{"formula": "calcium peroxide (CaO2)", "sg": "C2/c", "case": "carbon dopant on an oxygen site", "xc": "ML-r²SCAN with HSE06 band edges", "remark": "further charges may be stable", "donor level (1+/0) above Ev [eV]": 1.76}
{"formula": "magnesium zirconate (MgZrO3)", "sg": "R3c", "case": "niobium dopant on a zirconium site", "xc": "ML-DD-RSH-CAM", "remark": "further charges may be stable", "donor level (1+/0) above Ev [eV]": 5.17}
{"formula": "ordered Ga0.25Al1.75O3", "sg": "R-3", "case": "dysprosium dopant on a gallium site", "xc": "ML-r²SCAN with HSE06 band edges", "remark": "further charges may be stable; 4f levels left out", "donor level (1+/0) above Ev [eV]": 1.09}
{"formula": "SiN2S3O14", "sg": "P321", "case": "oxygen monovacancy", "xc": "ML-r²SCAN with HSE06 band edges", "remark": "further charges may be stable", "donor level (1+/0) above Ev [eV]": 0.98}
{"formula": "YGa12Al3P16", "sg": "I-43m", "case": "yttrium-on-phosphorus antisite defect", "xc": "ML-r²SCAN+rVV10 with HSE06 band edges", "remark": "further charges may be stable", "donor level (1+/0) above Ev [eV]": 1.04}
{"formula": "strontium dialuminate (SrAl4O7)", "sg": "C2/c", "case": "neodymium dopant on a strontium site", "xc": "ML-DD-RSH-CAM", "remark": "further charges may be stable; 4f levels left out", "donor level (1+/0) above Ev [eV]": 6.84}
{"formula": "iridium diphosphide (IrP2)", "sg": "P21/c", "case": "oxygen dopant on a phosphorus site", "xc": "ML-HSE", "remark": "further charges may be stable", "donor level (1+/0) above Ev [eV]": 0.73}
{"formula": "AgGa2PS2", "sg": "I-4m2", "case": "interstitial H", "xc": "ML-r²SCAN+rVV10 with HSE06 band edges", "remark": "further charges may be stable", "donor level (1+/0) above Ev [eV]": 1.40}
{"formula": "calcium metavanadate (CaV2O6)", "sg": "C2/m", "case": "chlorine dopant on an oxygen site", "xc": "ML-HSE", "remark": "further charges may be stable", "donor level (1+/0) above Ev [eV]": 2.33}
{"formula": "ZnGaON", "sg": "Pca21", "case": "germanium dopant on a gallium site", "xc": "ML-DD-RSH-CAM", "remark": "further charges may be stable", "donor level (1+/0) above Ev [eV]": 3.44}
{"formula": "ordered CdSn0.5Ge0.5P2", "sg": "I-4", "case": "phosphorus monovacancy", "xc": "ML-DD-RSH-CAM", "remark": "further charges may be stable", "donor level (1+/0) above Ev [eV]": 0.64}
{"formula": "ZnCdTe2", "sg": "P3m1", "case": "interstitial Te", "xc": "ML-HSE", "remark": "further charges may be stable", "donor level (1+/0) above Ev [eV]": 0.25}
{"formula": "sperrylite (platinum diarsenide)", "case": "selenium dopant on an arsenic site", "xc": "ML-HSE", "remark": "further charges may be stable", "donor level (1+/0) above Ev [eV]": 0.57}
{"formula": "SrSc2S4", "sg": "Pnma", "case": "F on S's site", "xc": "ML-HSE", "remark": "further charges may be stable", "donor level (1+/0) above Ev [eV]": 2.35}
{"formula": "Ge(SO3)2", "sg": "P21/c", "case": "chlorine dopant on an oxygen site", "xc": "ML-r²SCAN with HSE06 band edges", "remark": "further charges may be stable", "donor level (1+/0) above Ev [eV]": 2.58}
{"formula": "Mg2SnSiP4", "sg": "I-4", "case": "Se on P's site", "xc": "ML-HSE", "remark": "further charges may be stable", "donor level (1+/0) above Ev [eV]": 1.84}